A fitted model's guesses for real and hypothetical materials (not simulated directly)

With ML-r2SCAN, we obtain for the (100) surface of MgGa9SiSn3P23 (P21/c) (from the bulk band edges) a valence band maximum below the vacuum level of 5.1 eV.

With ML-r2SCAN, we obtain for a (10-10)-oriented HfPt₃O₈ surface (P3₂21, trigonal) (from the bulk band edges) a valence band maximum below the vacuum level of 6.9 eV.

Calculations on a (103)-oriented Sr₃Cu₂O₄Cl₂ surface (I4/mmm, tetragonal) (from the bulk band edges) with ML-HSE06 yield a valence band maximum below the vacuum level of 4.9 eV.

Calculations on a (11-1)-oriented La₂(HPO₃)₃·H₂O surface (C2/c, monoclinic) (from the bulk band edges) with ML-r2SCAN yield a valence band maximum below the vacuum level of 7.5 eV.

With ML-HSE06, we obtain for a (11-20)-oriented MgCoO₃ surface (P6₃/mmc, hexagonal) (from the bulk band edges) a valence band maximum below the vacuum level of 7.3 eV.

Calculations on a (010) slab of krieselite (Al₂GeO₄F₂) (from the bulk band edges) with ML-r2SCAN yield a valence band maximum below the vacuum level of 10.1 eV.

Calculations on a (001) slab of CaEuO(PO₄) (P-1, triclinic) (from the bulk band edges) with ML-HSE06 yield a valence band maximum below the vacuum level of 7.2 eV.

Calculations on the (110) surface of SrZn3Cd3P14 (Cc) (from the bulk band edges) with ML-r2SCAN+rVV10 yield a valence band maximum below the vacuum level of 4.9 eV.

Calculations on a (102)-oriented CaCdBe₂Se₄ surface (I-42m, tetragonal) (from the bulk band edges) with ML-HSE06 yield a valence band maximum below the vacuum level of 6.0 eV.

Calculations on a (010)-oriented K₃TaO₄ surface (Fmm2, orthorhombic) (from the bulk band edges) with ML-r2SCAN yield a valence band maximum below the vacuum level of 4.2 eV.

Calculations on the (10-1) surface of HAs3O8 (P21/m) (from the bulk band edges) with ML-r2SCAN yield a valence band maximum below the vacuum level of 8.8 eV.

Calculations on a (100)-oriented CoSbSe surface (P2₁3, cubic) (from the bulk band edges) with ML-HSE06 yield a valence band maximum below the vacuum level of 5.4 eV.

Calculations on the (010) surface of Sr3CaSi2 (Ibam) (from the bulk band edges) with ML-HSE06 yield a valence band maximum below the vacuum level of 2.4 eV.

Calculations on a (102)-oriented RbPb₂Cl₅ surface (I4/mcm, tetragonal) (from the bulk band edges) with ML-r2SCAN+rVV10 yield a valence band maximum below the vacuum level of 6.8 eV.

Calculations on a (01-12)-oriented NiTi₄(PO₄)₆ surface (R-3, rhombohedral) (from the bulk band edges) with ML-HSE06 yield a valence band maximum below the vacuum level of 10.2 eV.

With ML-r2SCAN, we obtain for a (101)-oriented Ca₃MgGe₂O₈ surface (P2₁/c, monoclinic) (from the bulk band edges) a valence band maximum below the vacuum level of 5.7 eV.